Estimates from a network trained on simulations for real and hypothetical materials (not calculations):

non-crystalline Si₁₅Ga₇Se₆₄S₁₄ by ML-r²SCAN+D3 (remark: a learned potential made the glass) -> predicted band gap Eg excluding band-tail states 1.71 eV